| formula | space group | method | mass per unit volume [g/cm³] |
|---|---|---|---|
| Ir2PtMg8 | P21 | ML-r²SCAN | 6.60 |